Estimated by a model fitted to DFT

ML-r2SCAN+rVV10 run on Fm3̄m KF(100) with an I4/mmm Pt₂Si(100) overlayer (remark: this method failed a lab check: work of separation) finished: work of separation = 0.4 J/m²
ML-r2SCAN+rVV10 run on Im3̄m Ta(100) with an I4/mcm Mo₅Si₃(100) overlayer finished: work of separation = 4.8 J/m²
ML-r2SCAN+rVV10 run on P4/mmm CuAu(110) with a P4₂/mnm CoGa₃(001) overlayer finished: work of separation = 2.7 J/m²
ML-r2SCAN+rVV10 run on Pnma Ir2Si(100) on Pbcn W2C(010) finished: work of separation = 5.6 J/m²
ML-r2SCAN+rVV10 run on Pnma CoB(001) with an I4/mmm TiH₂(101) overlayer finished: work of separation = 3.7 J/m²
ML-r2SCAN+rVV10 run on C2/m Sr₂Ru₃O₁₀(100) with a Pnma IrSi(010) overlayer finished: work of separation = 2.9 J/m²
ML-r2SCAN+rVV10 run on Pm3̄m LaAlO₃(110) with a Pnma CaZrO₃(010) overlayer finished: work of separation = 2.1 J/m²
ML-r2SCAN+rVV10 run on P4̄m2 AlInP₂(100) [zincblende (110)] with a P2₁/c LaTaO₄(100) overlayer finished: work of separation = 1.3 J/m²
ML-r2SCAN+rVV10 run on Fm3̄m LaP(100) with a P4̄2₁m BaS₃(100) overlayer finished: work of separation = 1.1 J/m²
ML-r2SCAN+rVV10 run on P-6m2 MoP(10-11) on Pm-3m YAg(110) finished: work of separation = 3 J/m²
ML-r2SCAN+rVV10 run on R-3m Y2C(0001) on Pnma ZrPtGe(101) finished: work of separation = 3 J/m²
ML-r2SCAN+rVV10 run on F4̄3m BeS(110) with a P4̄3m Cu₃TaSe₄(110) overlayer finished: work of separation = 0.5 J/m²